According to ML-DFT (r2SCAN), the 4H-SiC (000-1)/Hf3Si2 interface has an interfacial energy of 1.8 J m⁻².